Calculated results with some random noise added

monoclinic HfO2, complex of a N atom occupying an O site and Sc substituting for Hf
functional: approximate HSE06
ε(+2/+1) − E_V: 1.62 eV